Machine-learning estimates, not calculations

At the estimated r2SCAN+rVV10 level, orthorhombic PdGe (011) on top of hexagonal Nb3Se4 (11-20) shows an ideal work of separation of 1 J m-2.

At the estimated r2SCAN+rVV10 level, Cmce Bi2TeO6(010) on I4/mmm Sr4As2O(001) shows an ideal work of separation of 1.4 J m-2.

At the estimated r2SCAN+rVV10 level, orthorhombic PdSi (011) on top of monoclinic Al2O3 (100) (remark: this method failed a lab check: work of separation) shows an ideal work of separation of 0.4 J m-2.

According to estimated r2SCAN+rVV10, FeSi-type PdGa (100) on top of cubic K2PtCl6 (100) (remark: this method failed a lab check: work of separation) has an ideal work of separation of 0.5 J m-2.

At the estimated r2SCAN+rVV10 level, P42/mnm GeO2(100) on Pm-3m Mg3NF3(100) shows an ideal work of separation of 1.2 J m-2.

At the estimated r2SCAN+rVV10 level, hexagonal Pt2B (0001) on top of hexagonal MnAs (10-10) shows an ideal work of separation of 2.2 J m-2.

At the estimated r2SCAN+rVV10 level, bct In (001) on top of orthorhombic BaAu2P4 (001) (remark: this method failed a lab check: work of separation) shows an ideal work of separation of 1.2 J m-2.

According to estimated r2SCAN+rVV10, Pnma BaH2(001) on I222 Ag2BaSnS4(010) has an ideal work of separation of 0.6 J m-2.

According to estimated r2SCAN+rVV10, orthorhombic Pt3Ge2 (001) on top of cubic SrHg (100) has an ideal work of separation of 2.4 J m-2.

According to estimated r2SCAN+rVV10, cubic NaBr (100) on top of orthorhombic PdP2O6 (010) has an ideal work of separation of 0.3 J m-2.

At the estimated r2SCAN+rVV10 level, rhombohedral KSmS2 (0001) on top of cubic HfO2 (111) shows an ideal work of separation of 0.3 J m-2.

At the estimated r2SCAN+rVV10 level, tetragonal Ta4N5 (001) on top of L12 Ni3Si (100) shows an ideal work of separation of 3.5 J m-2.

According to estimated r2SCAN+rVV10, monoclinic TaTe2 (20-1) on top of hexagonal Re (0001) has an ideal work of separation of 1.6 J m-2.

According to estimated r2SCAN+rVV10, L12-ordered CuAu3 (110) on top of tetragonal MnIr (110) has an ideal work of separation of 3.6 J m-2.

According to estimated r2SCAN+rVV10, Pmmn RuB2(100) on P4/nmm LaCuOS(101) (remark: this method failed a lab check: work of separation) has an ideal work of separation of 2 J m-2.

At the estimated r2SCAN+rVV10 level, P3121 B2O3(01-11) on F-43m ZnTe(110) shows an ideal work of separation of 0.2 J m-2.